Estimates for ideal, clean interfaces

Pm-3m LaCd(100) on Cmcm SnSe(010) was studied in surrogate r2SCAN+rVV10 (remark: this method failed a lab check: work of separation), where its work of separation equals 1.5 J/m².
Within surrogate r2SCAN+rVV10, a film of trigonal CaZn2P2(0001) on cubic Ge(100) is found to have a work of separation of 0.9 J/m².
Within surrogate r2SCAN+rVV10, a film of cubic LaS(100) on tetragonal NbP(001) is found to have a work of separation of 2.2 J/m².
a film of cubic NbO(100) on bcc Cr(110) was studied in surrogate r2SCAN+rVV10, where its work of separation equals 3.5 J/m².